{"compound": "KPdVS4", "space_group": "P4_2/mnm, #136", "method": "ML-r2SCAN+rVV10", "constant-volume specific heat capacity at 298 K [kJ/(kg K)]": 0.483}
{"compound": "Cs2WS4", "space_group": "Pnma", "method": "ML-r2SCAN+rVV10", "F_vib including zero-point energy at 600 K [meV atom⁻¹]": -200}